Surrogate-model predictions

surrogate HSE06 run on wurtzite AlN, substitutional Cl on the N site and substitutional Ti on the Al site side by side (remark: shallow levels aren't counted) finished: +1/0 level relative to the VBM = 5.1 eV
ML-predicted HSE06 run on monoclinic HfO2, interstitial Mn next to interstitial N finished: binding energy at E_F = mid-gap = 1.45 eV
surrogate HSE06 run on hexagonal La2O3, Cl in place of one O atom paired with a Zr_La substitution finished: complex binding energy, Cl_O(+1) + Zr_La(-1) → Cl_O–Zr_La(0) = 0.78 eV
ML-HSE06 run on cubic Y2O3 (space group Ia-3), germanium at an yttrium site paired with indium in place of one yttrium atom (remark: shallow levels aren't counted) finished: energy of the +1/-1 transition below the conduction band bottom = 1.95 eV
surrogate r2SCAN run on InGaAs2 (space group P-4m2), Mo migration by the interstitial mechanism, ordered zinc-blende, charge +1 finished: kinetic barrier to long-range diffusion = 0.66 eV
ML-predicted HSE06 run on BN (space group F-43m), single La atom replacing B next to one Mn atom in an interstitial position finished: fixed-charge binding energy for La_B(0) + Mn_i(+2) → La_B–Mn_i(+2) = 0.94 eV
ML-predicted HSE06 run on α-Al2O3, nearest-neighbour pair of Fe occupying one Al site and a single Li atom replacing Al (remark: shallow levels aren't counted) finished: +3/+2 ionization level above the VBM = 0.08 eV
ML-estimated HSE06 run on monoclinic Ga2O3, In substituting for Ga next to P substituting for O finished: binding energy (positive if they attract) (In_Ga(0) + P_O(+5) → In_Ga–P_O(+5)) = -0.28 eV